Estimates for ideal, clean interfaces

orthorhombic NiSi(001)/γ′-Cu₃Al(100) by ML-estimated r²SCAN+rVV10 → work of separation (WoS) 2.91 J m⁻²
cubic TiN(100)/cubic ScAl₃(111) by ML-estimated r²SCAN+rVV10 → work of separation (WoS) 1.59 J m⁻²
tetragonal Ni₃P(100)/monoclinic CuAl(001) by ML-estimated r²SCAN+rVV10 → work of separation (WoS) 3.37 J m⁻²
P4/nmm LaOF(100) on Fm-3m RbCl(110) by ML-estimated r²SCAN+rVV10 → work of separation (WoS) 0.42 J m⁻²
cubic ZrRu(100)/tetragonal ZnSnAs₂(110) by ML-estimated r²SCAN+rVV10 (remark: this method failed a lab check: work of separation) → work of separation (WoS) 3.09 J m⁻²
cubic BaMoO₃(110)/tetragonal Tb₂O₂Te(103) by ML-estimated r²SCAN+rVV10 (remark: this method failed a lab check: work of separation) → work of separation (WoS) 1.29 J m⁻²
hcp Tl(0001)/orthorhombic SrSn(001) by ML-estimated r²SCAN+rVV10 → work of separation (WoS) 0.89 J m⁻²
hexagonal TaB₂(101̄1)/rhombohedral RbTmO₂(0001) by ML-estimated r²SCAN+rVV10 (remark: this method failed a lab check: work of separation) → work of separation (WoS) 0.36 J m⁻²
P-6m2 WC(10-11) on Pm-3m SmRh(111) by ML-estimated r²SCAN+rVV10 → work of separation (WoS) 3.71 J m⁻²
orthorhombic CaAg(010)/trigonal CaZn₂As₂(101̄1) by ML-estimated r²SCAN+rVV10 (remark: this method failed a lab check: work of separation) → work of separation (WoS) 1.02 J m⁻²
fcc Pd(100)/orthorhombic PbCl₂(001) by ML-estimated r²SCAN+rVV10 (remark: this method failed a lab check: work of separation) → work of separation (WoS) 1.02 J m⁻²
tetragonal NbAs(001)/cubic K₂Se(110) by ML-estimated r²SCAN+rVV10 (remark: this method failed a lab check: work of separation) → work of separation (WoS) 0.96 J m⁻²
I4/mcm Zr2Ni(211) on Pm-3m TiRe(110) by ML-estimated r²SCAN+rVV10 → work of separation (WoS) 4.69 J m⁻²
cubic Li₃Sb(111)/cubic CeO₂(111) by ML-estimated r²SCAN+rVV10 → work of separation (WoS) 1.32 J m⁻²
B2 HoMg(110)/cubic ScB₁₂(110) by ML-estimated r²SCAN+rVV10 → work of separation (WoS) 3.93 J m⁻²
spinel Mg₂GeO₄(110)/cubic CdS(110) by ML-estimated r²SCAN+rVV10 → work of separation (WoS) 1.36 J m⁻²
tetragonal NbPd₃(001)/tetragonal AcOCl(001) by ML-estimated r²SCAN+rVV10 (remark: this method failed a lab check: work of separation) → work of separation (WoS) 0.8 J m⁻²
cubic InP(111)A/cubic CuI(111)B by ML-estimated r²SCAN+rVV10 → work of separation (WoS) 1.03 J m⁻²
cubic Ba₃SnO(110)/orthorhombic YF₃(010) by ML-estimated r²SCAN+rVV10 (remark: this method failed a lab check: work of separation) → work of separation (WoS) 0.37 J m⁻²
cubic CoSi(110)/hexagonal Mg(101̄0) by ML-estimated r²SCAN+rVV10 → work of separation (WoS) 1.93 J m⁻²
spinel MgSc₂S₄(110)/rhombohedral MnTiO₃(101̄4) by ML-estimated r²SCAN+rVV10 → work of separation (WoS) 1.13 J m⁻²
bcc Li(110)/monoclinic TaAs₂(201̄) by ML-estimated r²SCAN+rVV10 → work of separation (WoS) 2.32 J m⁻²
tetragonal CuGaSe₂(101)/monoclinic Zn₃Mo₂O₉(001) by ML-estimated r²SCAN+rVV10 → work of separation (WoS) 0.6 J m⁻²
fcc Rh(100)/perovskite PrScO₃(100) by ML-estimated r²SCAN+rVV10 (remark: this method failed a lab check: work of separation) → work of separation (WoS) 2.13 J m⁻²
rock-salt InTe(110)/rhombohedral LaCuO₃(101̄4) by ML-estimated r²SCAN+rVV10 → work of separation (WoS) 1.35 J m⁻²
tetragonal Ti₅Se₄(110)/tetragonal BaS₃(001) by ML-estimated r²SCAN+rVV10 (remark: this method failed a lab check: work of separation) → work of separation (WoS) 1.24 J m⁻²
P63/mmc Pt2B(0001) on P-6m2 ZrTe(10-10) by ML-estimated r²SCAN+rVV10 → work of separation (WoS) 1.53 J m⁻²
cubic TaC(100)/cubic Co₂MnGa(110) by ML-estimated r²SCAN+rVV10 → work of separation (WoS) 2.93 J m⁻²
cubic NbO(110)/tetragonal AgLaOS(102) by ML-estimated r²SCAN+rVV10 (remark: this method failed a lab check: work of separation) → work of separation (WoS) 1.77 J m⁻²
bcc Nb(110)/rhombohedral CaCN₂(011̄2) by ML-estimated r²SCAN+rVV10 (remark: this method failed a lab check: work of separation) → work of separation (WoS) 1.12 J m⁻²
Cmce Ga(001) on P-3m1 BaMg2P2(0001) by ML-estimated r²SCAN+rVV10 (remark: this method failed a lab check: work of separation) → work of separation (WoS) 1.27 J m⁻²
cubic GeTe(110)/tetragonal CuAlS₂(110) by ML-estimated r²SCAN+rVV10 → work of separation (WoS) 0.5 J m⁻²